A fitted model's guesses for possibly hypothetical materials (not calculations).

We ran ML-r2SCAN on Ni in the Ta matrix (T = 500 K) and found that its free energy of segregation to grain boundaries is -1.30 eV.
When Cl in the Ag matrix (T = 800 K) is calculated with ML-r2SCAN, the free energy of segregation to grain boundaries is -0.47 eV.
We ran ML-r2SCAN on Os in the Mo matrix (T = 700 K) and found that its free energy of segregation to grain boundaries is -0.88 eV.
When Mo in Rh at 700 K is calculated with ML-r2SCAN, the free energy of segregation to grain boundaries is -0.16 eV.
We ran ML-r2SCAN on Tl in the Cu matrix (T = 900 K) and found that its free energy of segregation to grain boundaries is -0.72 eV.
We ran ML-r2SCAN on Ga in Rh at 550 K and found that its free energy of segregation to grain boundaries is -0.33 eV.
We ran ML-r2SCAN on Hg in Ag at 800 K and found that its free energy of segregation to grain boundaries is -0.13 eV.
We ran ML-r2SCAN on Mn in the Ag matrix (T = 700 K) and found that its free energy of segregation to grain boundaries is -0.01 eV.
When Tc in Cu at 400 K is calculated with ML-r2SCAN, the free energy of segregation to grain boundaries is -0.31 eV.
We ran ML-r2SCAN on Be in the Ni matrix (T = 700 K) and found that its free energy of segregation to grain boundaries is -0.38 eV.
We ran ML-r2SCAN on Hg in Pt at 750 K and found that its free energy of segregation to grain boundaries is -0.32 eV.
We ran ML-r2SCAN on Nb in the Ru matrix (T = 800 K) and found that its free energy of segregation to grain boundaries is -0.32 eV.
When P in the Ir matrix (T = 600 K) is calculated with ML-r2SCAN, the free energy of segregation to grain boundaries is -1.78 eV.
When Ge in the Co matrix (T = 750 K) is calculated with ML-r2SCAN, the free energy of segregation to grain boundaries is -0.32 eV.
We ran ML-r2SCAN on Al in the Au matrix (T = 600 K) and found that its free energy of segregation to grain boundaries is -0.29 eV.
We ran ML-r2SCAN on Ca in the Co matrix (T = 600 K) and found that its free energy of segregation to grain boundaries is -1.49 eV.